Surrogate-model predictions for real and hypothetical materials

Interstitial Y (Y_i) diffusion in Y3ScO6 (Ia-3) (ion charge: 3, path: the easiest) was studied in ML-r²SCAN on a learned potential's paths, where its migration barrier equals 1.5 eV. Within ML-r²SCAN on a learned potential's paths, vacancy-mediated O self-diffusion in barium peroxide (BaO2) (P42/mnm) (ion charge: -2, path: the easiest) is found to have a migration barrier of 0.9 eV. Within ML-r²SCAN on a learned potential's paths, Zr migration by the vacancy mechanism in LaZr2Ga2 (I4/mmm) (path: the easiest) is found to have a migration barrier of 1.1 eV. Vacancy-mediated Sc self-diffusion in CaScO(AsO4) (C2/c) (ion charge: 2, path: the easiest) was studied in ML-r²SCAN on a learned potential's paths, where its migration barrier equals 1.8 eV. Vacancy-mediated O self-diffusion in Sr4TiO6 (R-3c) (ion charge: -2, path: the easiest) was studied in ML-r²SCAN on a learned potential's paths, where its migration barrier equals 0.6 eV. Vacancy-mediated Ca self-diffusion in calcium selenide (CaSe) (F-43m) (ion charge: 2, path: the easiest) was studied in ML-HSE06 on a learned potential's paths, where its migration barrier equals 0.6 eV. Within ML-r²SCAN on a learned potential's paths, interstitial Rh (Rh_i) diffusion in RuRh2Ga4 (I4/mmm) (path: the easiest) is found to have a migration barrier of 1.0 eV. Vacancy-mediated Ca self-diffusion in Ba2Sr2CaPd (C2/m) (path: the easiest) was studied in ML-r²SCAN on a learned potential's paths, where its migration barrier equals 0.8 eV. Vacancy-mediated O self-diffusion in strontium aluminate (SrAl2O4) (P21/m) (ion charge: -2, path: the easiest) was studied in ML-HSE06 on a learned potential's paths, where its migration barrier equals 1.0 eV. Vacancy-mediated Ti self-diffusion in CuTi(PO4)2 (P21/m) (ion charge: -1, path: the easiest) was studied in ML-r²SCAN on a learned potential's paths, where its migration barrier equals 2.2 eV. Within ML-r²SCAN on a learned potential's paths, vacancy-mediated O self-diffusion in HgCuO2 (Cmcm) (ion charge: -2, path: the easiest) is found to have a migration barrier of 0.9 eV. Within ML-HSE06 on a learned potential's paths, interstitial Ag (Ag_i) diffusion in silver aluminum sulfide (AgAlS2) (I-42d) (ion charge: 1, path: the easiest) is found to have a migration barrier of 0.1 eV. Within ML-r²SCAN on a learned potential's paths, vacancy-mediated C self-diffusion in titanium carbide (TiC) (P-6m2) (path: the easiest) is found to have a migration barrier of 3.2 eV. Within ML-r²SCAN on a learned potential's paths, interstitial Sb (Sb_i) diffusion in B2 scandium antimonide (path: the easiest) is found to have a migration barrier of 0.1 eV. Vacancy-mediated Cu self-diffusion in CuH3C5O3S (P-1) (ion charge: 1, path: the easiest) was studied in ML-HSE06 on a learned potential's paths, where its migration barrier equals 0.9 eV. Vacancy-mediated O self-diffusion in ordered Ti0.25Zr0.75O2 (P-1) (ion charge: -2, path: the easiest) was studied in ML-r²SCAN on a learned potential's paths, where its migration barrier equals 0.8 eV. Within ML-HSE06 on a learned potential's paths, vacancy-mediated Cu self-diffusion in Cu2ZnSiO4 (Pmn21) (ion charge: 1, path: the easiest) is found to have a migration barrier of 0.5 eV. Within ML-r²SCAN on a learned potential's paths, vacancy-mediated Zr self-diffusion in ZrSn3O8 (P21212) (ion charge: 2, path: the easiest) is found to have a migration barrier of 3.1 eV. Within ML-HSE06 on a learned potential's paths, interstitial Si (Si_i) diffusion in ZnSi2Bi2 (P3) (ion charge: 3, path: the easiest) is found to have a migration barrier of 0.5 eV. Vacancy-mediated S self-diffusion in Mg3BeS4 (I-42m) (ion charge: -2, path: the easiest) was studied in ML-HSE06 on a learned potential's paths, where its migration barrier equals 1.3 eV. Vacancy-mediated Zn self-diffusion in zinc metavanadate (ZnV2O6) (C2/m) (ion charge: 2, path: the easiest) was studied in ML-r²SCAN on a learned potential's paths, where its migration barrier equals 0.7 eV. Within ML-r²SCAN on a learned potential's paths, vacancy-mediated Al self-diffusion in Mg6In2Al (P-62m) (path: the easiest) is found to have a migration barrier of 1.1 eV. Pb migration by the vacancy mechanism in PbBr2 (Pnma) (charge: 2, path: the easiest) was studied in ML-HSE06 on a learned potential's paths, where its migration barrier equals 1.1 eV.